Surrogate-model predictions for real and hypothetical materials (not simulated directly)

Ir (001)/anti-anatase-structured Mo2N (100) interface
functional: ML-r2SCAN+rVV10
remark: this method failed a lab check
ideal work of separation (W_sep): 4.82 J/m²

NaAlSn5 (space group Cmc2_1, #36)
functional: ML-r2SCAN+rVV10
shear modulus μ: 18.5 GPa

Zr-doped Ag at 400 K
functional: ML-r²SCAN
GB segregation free energy: -0.19 eV

amorphous Sc–C–N (27 at.% Sc, 52 at.% C and 21 at.% N, ρ = 2.732 g/cm³)
functional: ML-r2SCAN+rVV10
remark: a learned potential made the glass
elastic modulus: 258 GPa

amorphous Ge11Te57Se32
functional: ML-r2SCAN+rVV10
remark: a learned potential made the glass
elastic modulus: 17.3 GPa

LaVO4 (010)/InI (111) interface
functional: ML-r2SCAN+rVV10 with HSE06 band edges
valence band offset E_v(LaVO4) − E_v(InI): -3.79 eV

TiTaN (space group P3m1, #156), neutral V_N defect, under nitrogen-rich conditions
functional: ML-r²SCAN
E_form: 4.18 eV

amorphous SnInTaOx (Sn:In:Ta = 77:12:11)
functional: ML-r2SCAN with HSE06's shift
remark: a learned potential made the glass; this method failed a lab check
estimated Tauc optical gap: 2.68 eV

PtCu2Ag (space group Cmmm, #65), (131) surface plane
functional: ML-GGA-PBEsol
work function Φ: 4.91 eV

BaRu2O6 (space group P-31m, #162)
functional: ML-HSE
estimated energy gap: 2.25 eV

amorphous Ga–Si–S (10 at.% Ga, 26 at.% Si and 64 at.% S)
functional: ML-r2SCAN+D3
remark: a learned potential made the glass
estimated E_g excluding tail states: 2.66 eV

VZn3 in contact with 4H-SiC (0001)
functional: ML-r2SCAN with HSE06 band edges
remark: this method failed a lab check
n-type SBH: 1.30 eV